YBiNi2O7 in #74 was studied in ML-HSE06, where its estimated energy gap equals 0.9 eV.

Within ML-HSE06, AgHf2(PO4)2 in C2/m is found to have an estimated energy gap of 1.1 eV.